These calculated values have been blurred a little, so none is exact.

Our approximate r²SCAN estimate of the energy change on moving the impurity from bulk silicon to the interface for Tl in place of Ge or Si at the interface of Si0.5Ge0.5 on Si(111) (0.65×10¹⁴ per cm²) (remark: the alloy is an ordered stand-in) is about -0.2 eV.
Q: What is the approximate r²SCAN (VASP, relaxed, force limit: 0.01) electron barrier height shift for Se substituting for Si in atomic layer 1 of the interface between amorphous Ti₀.₅₀Si₀.₅₀ and Si (site 3, coordinated by 4 Ti and 2 Si, sample 14)? A: -0.08 eV.
The approximate r²SCAN+rVV10 with HSE06 band edges value of the band offset VBM(NaYS₂) − VBM(SrMg₂Bi₂) for the NaYS₂(0001) (R3̄m)/SrMg₂Bi₂(0001) (P3̄m1) heterojunction is about -2.97 eV.
As for the Al₂O₃(0001) (R3̄c)/Li₂S(111) (Fm3̄m) heterojunction, the band offset CBM(Al₂O₃) − CBM(Li₂S) with approximate r²SCAN+rVV10 with HSE06 band edges comes out at 2.6 eV.
Here the binding energy (energy cost of separating the pair) for neutral defects for Ge on C's site next to interstitial H in C (Fd-3m) (remark: Ge_C–H_i(0) is lower with its parts further apart) is given by approximate HSE06 as about 0.05 eV.
For the segregation energy E_seg from the GaN interior for S_N at the AlN/GaN(0001) interface (sheet concentration of 2.85×10¹⁴ atoms/cm²), the approximate HSE06 value is about 0.02 eV.
Checked the approximate r²SCAN (VASP, relaxed, k points: 4) impurity segregation energy from the bulk for Ga for Si in plane 3 (site 1, with 3 Ge and 1 Si as neighbours) at a contact of amorphous Ti0.50(Si,Ge)0.50 on Si0.5Ge0.5, sample 17 and got about -0.11 eV.
For the lowest energy found at a separation of 4.81 Å relative to the nearest-neighbor pair (charge state 0) for Al on Hf's site next to F on O's site in HfZrO4 (Pc, an ordered alloy), the approximate r²SCAN value is about 0.41 eV.
The value we adopt for the approximate r²SCAN+rVV10 with HSE06 band edges band offset CBM(PdSe₂) − CBM(MoSe₂) of 1L-PdSe₂/1L-MoSe₂ is about 0.59 eV.
We report the approximate r²SCAN binding energy (energy cost of separating the pair) for Sn(Ga)⁺¹ + W(In)⁺¹ → (Sn(Ga)-W(In))⁺² for the tungsten-tin pair (W(In)–Sn(Ga)) in monoclinic indium gallium zinc oxide (#10, ordered alloy) (remark: Sn_Ga–W_In(+2) can rearrange into a lower defect) as -0.4 eV.
The approximate PBE0 (0/+1) thermodynamic transition level above the valence band edge for Si on Hf's site next to Si on Hf's site in HfZrO4 (Pc, an ordered alloy) is about 1.51 eV.
In the case of the lithium-indium pair (Liᵢ–In(Si)) in diamond cubic elemental silicon (#227), the binding energy (energy cost of separating the pair) for EF at midgap from approximate HSE06 is 0.8 eV.
In the case of diffusion of tungsten-site ruthenium via tungsten vacancies in bcc wolfram, the binding energy between a solute atom and a vacancy (positive if favourable) from approximate r²SCAN is 0.51 eV.
We consider the GaAsSb (Sb fraction 0.5625)/InGaAs (In fraction 0.4375) heterojunction, pseudomorphic on InP(001), for which the approximate HSE06 with spin–orbit coupling band offset CBM(In₀.₄₃₇₅Ga₀.₅₆₂₅As) − CBM(GaAs₀.₄₃₇₅Sb₀.₅₆₂₅) is about -0.47 eV.
Note that the approximate r²SCAN Em (3D) for Al migration by the interstitial mechanism in Cu2O (Pn-3m, cuprite, charge +3) (remark: r2SCAN's barrier changed by +0.39 eV from the smaller supercell to the larger, so it may not be converged in the cell's size; The lowest form's or the saddle's largest moves, in the smaller cell and then in HSE06, add up to over 0.8 Å, so HSE06's value is less sure) is about 0.6 eV.
At the approximate r²SCAN level, the (0/+1) thermodynamic transition level above the valence band edge for In on Ga's site next to P on N's site in wurtzite GaN (P63mc) is about 0.0 eV.
Density functional theory with approximate PBE0 puts the (+2/+3) thermodynamic transition level above the valence band edge for Mo on Ga's site in β-Ga2O3 (C2/m) at about 1.7 eV.
